# Values estimated by a neural network for possibly hypothetical materials

With ML-r2SCANh, we obtain for Ra2InSbO6 (Fm-3m) a static dielectric constant of 16.5.

With ML-DFT (r2SCAN), we obtain for Sc6Zn5GaAgSe16 (C2) a static dielectric constant of 14.8.